1. PtMn2O5 (space group Cc): ML-r2SCAN+U μ_0M_s 0.598 T
2. FeCo3Ru8S16 (space group R3m, #160): ML-r2SCAN+rVV10 μ_0M_s 0.024 T
3. MnMg15Sb4 (space group P-31c): ML-r²SCAN μ_0M_s 0.054 T
4. Ni2AuF6 (space group P21/c): ML-HSE μ_0M_s 0.004 T
5. Ir2MnNi3 (space group P2/c, #13): ML-r²SCAN μ_0M_s 0.081 T
6. MnIr72Si23 (space group P1, #1): ML-r²SCAN μ_0M_s 0.011 T
7. GeV2(PO4)3 (space group R-3c, #167): ML-r2SCAN+U μ_0M_s 0.150 T
8. ZnNiSnO(PO4)2 (space group Pnma, #62): ML-r2SCAN+U μ_0M_s 0.002 T
9. NiRh2O5 (space group Pnma, #62): ML-r²SCAN μ_0M_s 0.110 T
10. ZnMoNi14 (space group P4/mmm): ML-r²SCAN μ_0M_s 0.443 T
11. Fe3NbO8 (space group P2): ML-r2SCAN+U μ_0M_s 0.009 T
12. Fe3(AsO4)2 (space group P4_332, #212): ML-r2SCAN+U μ_0M_s 0.007 T